Q: What does an ML model of a learned potential give for a-Si₀.₄₅Y₀.₄₃La₀.₁₂O₁.₂₇₆N₀.₂₉₉?
A: The volumetric mass density is 4.37 g cm⁻³.

Task: estimate the ML model of a learned potential result for amorphous Si91Y9 oxynitride with 14% N.
Answer: volumetric mass density 2.60 g cm⁻³

Task: estimate the ML model of a learned potential result for a-(Al₂O₃)₀.₄₃₁(SiO₂)₀.₄₆₂(Y₂O₃)₀.₁₀₈.
Answer: volumetric mass density 3.05 g cm⁻³

Q: What does an ML model of a learned potential give for amorphous Ga36Sb17Se47?
A: The volumetric mass density is 4.95 g cm⁻³.

Q: What does an ML model of a learned potential give for a-Ge₁₂Sb₁₈S₇₀ (at.%)?
A: The volumetric mass density is 3.15 g cm⁻³.

Q: What does an ML model of a learned potential give for a-(Al₂O₃)₀.₃₈(Ta₂O₅)₀.₁₇₁(MgO)₀.₃₄₁(SiO₂)₀.₁₀₉?
A: The volumetric mass density is 4.39 g cm⁻³.

Task: estimate the ML model of a learned potential result for a-Si₀.₇₈Ti₀.₁₇Al₀.₀₅O₁.₀₀₈N₀.₆₄₅.
Answer: volumetric mass density 2.81 g cm⁻³

Q: What does an ML model of a learned potential give for amorphous Si79Y21 oxynitride with 40% N?
A: The volumetric mass density is 3.26 g cm⁻³.

Task: estimate the ML model of a learned potential result for amorphous Al39Y32Si18Ta11 oxide.
Answer: volumetric mass density 4.32 g cm⁻³

Task: estimate the ML model of a learned potential result for amorphous Te25Si22Ga19S34.
Answer: volumetric mass density 3.40 g cm⁻³

Task: estimate the ML model of a learned potential result for a-Ga₁₈Si₃₇Sb₃₄Se₁₁ (at.%).
Answer: volumetric mass density 4.77 g cm⁻³

Task: estimate the ML model of a learned potential result for amorphous Al89Ta6Y5 oxide.
Answer: volumetric mass density 3.55 g cm⁻³

Task: estimate the ML model of a learned potential result for a-Ge₁₂S₈₈ (at.%).
Answer: volumetric mass density 2.15 g cm⁻³

Task: estimate the ML model of a learned potential result for amorphous Al62Sc19Si19 oxide.
Answer: volumetric mass density 2.94 g cm⁻³

Q: What does an ML model of a learned potential give for a-Ge₃₈As₁₁Se₅₁ (at.%)?
A: The volumetric mass density is 4.49 g cm⁻³.

Q: What does an ML model of a learned potential give for a-Si₀.₇₂Mg₀.₂₈O₀.₈₆N₀.₅₇₃?
A: The volumetric mass density is 2.72 g cm⁻³.

Q: What does an ML model of a learned potential give for a-Sb₃₂S₆₈ (at.%)?
A: The volumetric mass density is 3.77 g cm⁻³.

Task: estimate the ML model of a learned potential result for a-Si₀.₅₂Ta₀.₂₁Mg₀.₂₁Al₀.₀₆O₀.₉₃₂N₀.₆₂₂.
Answer: volumetric mass density 4.23 g cm⁻³

Q: What does an ML model of a learned potential give for a-Si₀.₆₄La₀.₃Ti₀.₀₆O₁.₄₁₅N₀.₂₉?
A: The volumetric mass density is 3.87 g cm⁻³.

Q: What does an ML model of a learned potential give for a-Si₁₂As₅₃Te₈Se₂₇ (at.%)?
A: The volumetric mass density is 4.14 g cm⁻³.

Q: What does an ML model of a learned potential give for amorphous Ge18S82?
A: The volumetric mass density is 2.22 g cm⁻³.

Task: estimate the ML model of a learned potential result for a-Ge₁₁Sb₂₄Te₆₅ (at.%).
Answer: volumetric mass density 5.86 g cm⁻³

Task: estimate the ML model of a learned potential result for a-(Al₂O₃)₀.₂₄₂(SiO₂)₀.₄₇₂(MgO)₀.₂₈₆.
Answer: volumetric mass density 2.61 g cm⁻³

Q: What does an ML model of a learned potential give for amorphous Si37Y22Al21Sc20 oxide?
A: The volumetric mass density is 3.40 g cm⁻³.